Machine-learning estimates, not calculations

[ML-predicted r2SCAN+rVV10] Cu3AsS4(010) [Pmn2_1]/Li2CeN2(0001) [P-3m1] stack: work per unit area to separate the interface into two free surfaces = 0.7 J/m²
[ML-predicted r2SCAN+rVV10] SnNb2O6(100) [C2/c]/PbBr2(001) [Pnma] stack: work per unit area to separate the interface into two free surfaces = 0.2 J/m²
[ML-predicted r2SCAN+rVV10] Nb3B2(110) [P4/mbm]/Nb21S8(100) [I4/m] stack: work per unit area to separate the interface into two free surfaces = 4.2 J/m²
[ML-predicted r2SCAN+rVV10] Pnma Ir2Si(001) on P-3m1 Ho2O2Se(0001) (remark: this method failed a lab check: work of separation): work per unit area to separate the interface into two free surfaces = 1.5 J/m²
[ML-predicted r2SCAN+rVV10] Zr5Te4(110) [I4/m]/La2O3(110) [Ia-3] stack (remark: this method failed a lab check: work of separation): work per unit area to separate the interface into two free surfaces = 1.1 J/m²
[ML-predicted r2SCAN+rVV10] MoP(10-10) [P-6m2]/PbF4(001) [I4/mmm] stack (remark: this method failed a lab check: work of separation): work per unit area to separate the interface into two free surfaces = 1.8 J/m²
[ML-predicted r2SCAN+rVV10] Pm-3m LiTl(110) on Fddd Sc2Te3(001) (remark: this method failed a lab check: work of separation): work per unit area to separate the interface into two free surfaces = 0.8 J/m²
[ML-predicted r2SCAN+rVV10] Cmcm HfGe2(010) on P6/mmm NbB2(11-20): work per unit area to separate the interface into two free surfaces = 3.2 J/m²
[ML-predicted r2SCAN+rVV10] Al(111) on NiSi2(111) (fluorite structure) (remark: this method has passed no lab check, and failed one on pairs that react): reversible work per unit area to separate the interface into two free surfaces = 1.9 J/m²
[ML-predicted r2SCAN+rVV10] I4/m Ti5Se4(110) on Pm-3m HoRh(100): work per unit area to separate the interface into two free surfaces = 2.4 J/m²
[ML-predicted r2SCAN+rVV10] Y5Ge3(10-10) [P6_3/mcm]/In(110) [I4/mmm] stack: work per unit area to separate the interface into two free surfaces = 2.1 J/m²
[ML-predicted r2SCAN+rVV10] Fm-3m HfN(100) on C2/c LuNbO4(010) (remark: this method failed a lab check: work of separation): work per unit area to separate the interface into two free surfaces = 1.4 J/m²